crystal & method & remark & result \\
\hline
P-3m1 Pr2O3(01-11) on Fm-3m ZrO2(110) & ML-r²SCAN+rVV10 with HSE06 band edges & 4f levels left out & barrier height for holes going from Pr2O3 to ZrO2 0.14 eV \\
BaSe3(100) [P-42_1m]/Li3P(0001) [P6_3/mmc] interface & ML-r²SCAN+rVV10 with HSE06 band edges & - & barrier height for holes going from BaSe3 to Li3P -0.94 eV \\
I4/mmm Ba2ZrO4(001) on Pnma BaSi2O5(100) & ML-r²SCAN+rVV10 with HSE06 band edges & - & barrier height for holes going from Ba2ZrO4 to BaSi2O5 1.87 eV \\
CaGeN2(110) [I-42d]/ZnSe(110) [F-43m] interface & ML-r²SCAN+rVV10 with HSE06 band edges & - & barrier height for holes going from CaGeN2 to ZnSe -0.41 eV \\
CsPbBr3(110) [Pm-3m]/CuInS2(110) [I-42d] interface & ML-r²SCAN+rVV10 with HSE06 band edges & - & barrier height for holes going from CsPbBr3 to CuInS2 0.03 eV \\
SrZrO3(100) [Pm-3m]/AgInO2(01-12) [R-3m] interface & ML-r²SCAN+rVV10 with HSE06 band edges & - & barrier height for holes going from SrZrO3 to AgInO2 -0.70 eV \\
MgI2(0001) [P-3m1]/CsPbBr3(010) [Pnma] interface & ML-r²SCAN+rVV10 with HSE06 band edges & - & barrier height for holes going from MgI2 to CsPbBr3 -1.08 eV \\
P-43m Cu3NbSe4(110) on P21/m V2O5(001), fit 2 & ML-r²SCAN+rVV10 with HSE06 band edges & - & barrier height for holes going from Cu3NbSe4 to V2O5 2.14 eV \\
GaP(110) [F-43m]/TiO2(100) [P4_2/mnm] interface & ML-r²SCAN+rVV10 with HSE06 band edges & - & barrier height for holes going from GaP to TiO2 2.42 eV \\
BaZnOS(010) [Cmcm]/BaO(100) [Fm-3m] interface & ML-r²SCAN+rVV10 with HSE06 band edges & - & barrier height for holes going from BaZnOS to BaO -1.50 eV \\
TlInSe2(211) [I4/mcm]/Cu2O(110) [Pn-3m] interface, coincidence cell 2 & ML-r²SCAN+rVV10 with HSE06 band edges & - & barrier height for holes going from TlInSe2 to Cu2O -0.09 eV \\
SiO2(10-10) [P3_221]/Cu2O(110) [Pn-3m] interface, coincidence cell 2 & ML-r²SCAN+rVV10 with HSE06 band edges & - & barrier height for holes going from SiO2 to Cu2O -3.35 eV \\
BaSe(100) [Fm-3m]/RbTmO2(0001) [R-3m] interface & ML-r²SCAN+rVV10 with HSE06 band edges & 4f levels left out & barrier height for holes going from BaSe to RbTmO2 -2.06 eV \\
Pnma YAlO3(100) on R3c BaB2O4(11-20) & ML-r²SCAN+rVV10 with HSE06 band edges & - & barrier height for holes going from YAlO3 to BaB2O4 0.45 eV \\
Fm-3m Na2S(111) on F-43m GaSb(110) & ML-r²SCAN+rVV10 with HSE06 band edges & - & barrier height for holes going from Na2S to GaSb -0.93 eV \\
R-3 SbI3(10-11) on Fm-3m CdF2(110), fit 2 & ML-r²SCAN+rVV10 with HSE06 band edges & - & barrier height for holes going from SbI3 to CdF2 3.03 eV \\